Machine-learning estimates, not calculations

## A-type La2O3, As on O's site next to W on La's site
ML-predicted HSE06 results
fixed-charge binding energy (q = -2): 1.41 eV

## alpha-Ge, Cu interstitial next to interstitial F
ML-estimated HSE06 results
binding energy (attraction positive) for Cu_i(+1) + F_i(-1) → Cu_i–F_i(0): 0.46 eV

## zinc-blende AlAs, substitutional Te on the As site next to Nb substituting for Al
ML-predicted HSE06 results
fixed-charge binding energy for Nb_Al(+1) + Te_As(+1) → Nb_Al–Te_As(+2): -0.2 eV

## wurtzite GaN (space group P63mc), complex of Be at a Ga site and an Y_Ga substitution
surrogate HSE06 results
neutral-state association energy: 0.36 eV

## zinc-blende InP, F_P-V_In pair
surrogate HSE06 results
binding energy (positive if they attract) (Fermi level at mid-gap): 2.6 eV

## bixbyite In2O3, single O vacancy directly beside substitutional La on the In site
ML-predicted HSE06 results
binding energy (positive if they attract) (Fermi level at the conduction band's bottom): 0.01 eV

## zinc-blende GaP, O substituting for P next to Ti replacing a Ga atom
ML-estimated HSE06 results
binding energy (positive if they attract) (O_P(+1) + Ti_Ga(0) → O_P–Ti_Ga(+1)): 0.63 eV

## HfO2 (space group Pca21), complex of a carbon atom at an interstitial site and interstitial potassium
ML-predicted HSE06 results
binding energy of the complex formed via C_i(+4) + K_i(+1) → C_i–K_i(+5): -0.4 eV

## zinc-blende BAs, nearest-neighbor pair of substitutional tellurium on the arsenic sublattice and niobium in place of one boron atom
ML-HSE06 results
binding energy, neutral complex from neutral partners: 0.38 eV

## alpha-Al2O3, Mo on Al's site next to Y on Al's site
ML-predicted HSE06 results
binding energy with pair and constituents neutral: 0.19 eV

## diamond cubic Si (space group Fd-3m), Cu_i-Li_i complex
estimated HSE06 results
binding energy (attraction positive) for Cu_i(0) + Li_i(+1) → Cu_i–Li_i(+1): 0.2 eV

## cubic Y2O3 (space group Ia-3), substitutional Si on the Y sublattice beside substitutional Be on the Y sublattice
estimated HSE06 results
complex binding energy, Be_Y(-1) + Si_Y(-1) → Be_Y–Si_Y(-2): 0.54 eV

## HfSiO4 (space group I41/amd), Nb_Hf-V_Si pair
ML-predicted HSE06 results
pair binding energy for a Fermi level at the valence band's top: 0.02 eV

## wurtzite AlN, Ga on Al's site next to interstitial Na
surrogate HSE06 results
binding energy (Fermi level at the valence band's top): 0.09 eV

## zircon (ZrSiO4), nearest-neighbour configuration of B on the Zr sublattice and one B atom in place of a host Si atom
estimated HSE06 results
binding energy with the Fermi level at mid-gap: -0.14 eV

## zinc-blende ZnTe, complex of P at a site normally held by Te and Sb on the Zn sublattice at nearest-neighbour separation
ML-estimated HSE06 results
E_B (neutral): 2.02 eV

## alpha-quartz GeO2 (space group P3121), Te in place of one O atom beside P in place of one Ge atom
surrogate HSE06 results
binding energy associated with P_Ge(+1) + Te_O(+2) → P_Ge–Te_O(+3): -0.9 eV

## monoclinic ZrO2, B_Zr-Cl_i pair
ML-predicted HSE06 results
Fermi-level-dependent binding energy at mid-gap: 1.36 eV

## 2H-WS2, hafnium atom occupying a tungsten site paired with zinc in place of one tungsten atom
ML-estimated HSE06 results
binding energy (positive if they attract) (between neutral defects): 0.63 eV

## beta-SiC, Cl on the Si site next to S in place of one Si atom
surrogate HSE06 results
binding energy (positive if they attract) (Cl_Si(+1) + S_Si(+1) → Cl_Si–S_Si(+2)): 0.86 eV

## Si2N2O (space group Cmc21), nickel atom at an interstitial site beside a fluorine atom occupying a nitrogen site
estimated HSE06 results
binding energy of the pair in charge state +2: 0.58 eV

## MgO (space group Fm-3m), Sc on Mg's site next to Se on O's site
ML-predicted HSE06 results
binding energy (positive if they attract) (Fermi level at the conduction band's bottom): 0.5 eV

## zinc-blende ZnS, Sc_Zn substitutional defect immediately neighbouring the Al-on-Zn substitution
ML-estimated HSE06 results
binding energy of the neutral pair: 0.77 eV

## α-quartz SiO2, nearest-neighbour pair of interstitial Cu and one Y atom in place of a host Si atom
ML-estimated HSE06 results
binding energy (attraction positive) for Y_Si(0) + Cu_i(+2) → Y_Si–Cu_i(+2): 1.32 eV

## InGaZnO4 (space group P2/m), Mn on Zn's site next to interstitial Li, an ordered alloy
ML-predicted HSE06 results
fixed-charge binding energy (q = +1): 0.01 eV

## wurtzite ZnO, complex of substitutional Be on the Zn site and the Fe_Zn substitutional defect at nearest-neighbour separation
estimated HSE06 results
binding energy of the neutral pair: 0.07 eV

## zinc-blende CdTe (space group F-43m), Sn-on-Cd substitution as a nearest neighbour of Si at a site normally held by Te
estimated HSE06 results
energy released by the reaction Si_Te(-2) + Sn_Cd(+2) → Si_Te–Sn_Cd(0): 1.72 eV

## wurtzite BeO (space group P63mc), Na atom at an interstitial site beside a P_O substitution
surrogate HSE06 results
fixed-charge binding energy (q = +2): -0.37 eV

## zinc-blende GaAs, nearest-neighbor pair of an O atom at an interstitial site and Nb substituting for Ga
ML-HSE06 results
binding energy (positive if they attract) (Fermi level at the valence band's top): 0.29 eV

## monoclinic Ga2O3, Mo substituting for Ga paired with a H_i interstitial
estimated HSE06 results
binding energy (positive if they attract) (between neutral defects): 0.1 eV

## C (space group Fd-3m), Be substituting for C next to a Pt_C substitution
estimated HSE06 results
binding energy of the pair in charge state +1: 6.01 eV

## bulk 2H-WSe2, nearest-neighbor pair of rhenium substituting for tungsten and rhenium in place of one tungsten atom
ML-estimated HSE06 results
stabilization energy of the pair in Re_W(0) + Re_W(+1) → Re_W–Re_W(+1): 0.12 eV